{"compound": "a-As2Ge8Sb6Se84", "method": "an ML model of a learned potential", "density [g/cm³]": 4.2}